# Predictions of a model fitted to DFT for known or invented materials (not simulated directly)

We ran ML-DFT-r2SCAN on the interchange of one Cd atom and one Rb atom in As<sub>2</sub>CdRbTi (Pmmn) (charge: 0) and found that its energy to exchange two nearby atoms is 1.8 eV. When the interchange of one Al atom and one Sc atom in Al<sub>3</sub>N<sub>4</sub>Sc (Cm) (charge: 0) is calculated with ML-DFT-r2SCAN, the energy to exchange two nearby atoms is -0.8 eV. When the interchange of one Pb atom and one Sn atom in PbSnTe<sub>2</sub> (R-3m) (charge: 0) is calculated with ML-r²SCAN+rVV10, the energy to exchange two nearby atoms is 0.0 eV. We ran ML-DFT-r2SCAN on the interchange of one Ti atom and one Bi atom in BiTi<sub>2</sub> (Fd-3m) (charge: 0) and found that its energy to exchange two nearby atoms is 2.3 eV.